Estimates, from a fitted model

ML-estimated formation enthalpy [eV/atom]:
Sr₄PdO₆ -2.5
Eu₂BiS₂ -1.8
Co2CuPt3S10 -0.43
La₃Ag₂₂ -0.14
LaCeMg₂Ni₃ -0.31
MnAlBRu3 -0.44
Rb2MgBr4 -2.0
Ti₀.₂Tb₀.₈H₁.₅ -0.68
KHg₁₃ -0.08
Yb₄EuO₇ -3.7
Al₁₀VMo₄ -0.30
GdSbF₈ -3.1
CeHg₃ -0.44
Rh₄Au₃ 0.10
Ba₂MgN₂ -0.70
GeRh₄O₇ -1.1